Output of a DFT surrogate for real and hypothetical materials (not first-principles results):

ML-DFT (r2SCAN) predicts that Ba$_{6}$Sr$_{3}$Ni$_{4}$Ag$_{3}$Rh$_{2}$ in R$\bar{3}$c has an ε$_{2}$^inter(1.25 eV) of 20.2.

ML-DFT (r2SCAN) gives MoIr$_{2}$Ni in I$\bar{4}$m2 an ε$_{2}$^inter(1.25 eV) of 42.9.

ML-DFT (r2SCAN) predicts that Ba2Pd3P3 in Immm has an ε$_{2}$^inter(1.25 eV) of 13.2.

ML-DFT (r2SCAN) gives ScMgZrBi in P4mm an ε$_{2}$^inter(1.25 eV) of 25.6.

ML-DFT (r2SCAN) predicts that La$_{2}$Zn$_{3}$Ge$_{3}$Ru$_{2}$ in P2$_{1}$/m has an ε$_{2}$^inter(1.25 eV) of 24.5.

ML-DFT (r2SCAN) predicts that Zr4Si in I4/m has an ε$_{2}$^inter(1.25 eV) of 35.5.

ML-DFT (r2SCAN) predicts that Sc$_{4}$RhAl$_{12}$ in Im$\bar{3}$m has an ε$_{2}$^inter(1.25 eV) of 35.0.

ML-DFT (r2SCAN) gives LaTiN$_{2}$ in Pmmn an ε$_{2}$^inter(1.25 eV) of 12.0.

ML-DFT (r2SCAN) predicts that Nb$_{5}$AlSn$_{3}$ in Imm2 has an ε$_{2}$^inter(1.25 eV) of 30.7.

ML-DFT (r2SCAN) gives Ge4PdGa3 in P4/mmm an ε$_{2}$^inter(1.25 eV) of 45.8.

ML-DFT (r2SCAN) predicts that ZrGa$_{2}$O$_{2}$ in R3 has an ε$_{2}$^inter(1.25 eV) of 16.7.

ML-DFT (r2SCAN) predicts that AgGa14Al in P4/mmm has an ε$_{2}$^inter(1.25 eV) of 59.3.

ML-r2SCAN+rVV10 predicts that Zn$_{2}$Nb$_{2}$Te$_{5}$ in P$\bar{3}$m1 has an ε$_{2}$^inter(1.25 eV) of 10.0.

ML-DFT (r2SCAN) predicts that Al$_{3}$ZrZn$_{2}$ in P4/mmm has an ε$_{2}$^inter(1.25 eV) of 32.6.

ML-DFT (r2SCAN) gives Cu$_{2}$BAl in P2$_{1}$/m an ε$_{2}$^inter(1.25 eV) of 25.8.

ML-DFT (r2SCAN) predicts that HfCuSiNiPdRh in P3m1 has an ε$_{2}$^inter(1.25 eV) of 25.0.

ML-DFT (r2SCAN) gives Hf$_{2}$RuSi$_{2}$ in C2/m an ε$_{2}$^inter(1.25 eV) of 25.3.

ML-DFT (r2SCAN) predicts that CoAuGe$_{2}$ in R$\bar{3}$m has an ε$_{2}$^inter(1.25 eV) of 23.0.

ML-DFT (r2SCAN) gives Sc$_{15}$In$_{2}$Ga$_{6}$Bi in I4/mcm an ε$_{2}$^inter(1.25 eV) of 33.4.

ML-DFT (r2SCAN) gives Mn$_{2}$CdCoIr$_{9}$Au$_{7}$ in I4/mmm an ε$_{2}$^inter(1.25 eV) of 49.6.

ML-DFT (r2SCAN) predicts that AgCrNi$_{6}$ in P4/mmm has an ε$_{2}$^inter(1.25 eV) of 55.8.

ML-DFT (r2SCAN) gives Ca$_{2}$Nb$_{3}$Zn in Fmmm an ε$_{2}$^inter(1.25 eV) of 27.4.

ML-DFT (r2SCAN) gives HfNbSi$_{4}$ in C2/m an ε$_{2}$^inter(1.25 eV) of 19.2.

ML-DFT (r2SCAN) gives Hf$_{4}$Ga$_{3}$Pt in Pmm2 an ε$_{2}$^inter(1.25 eV) of 27.2.